Formula; Symmetry; Functional; Plasma frequency [eV]
IrBi2; Pnnm; ML-r2SCAN+rVV10; 3.97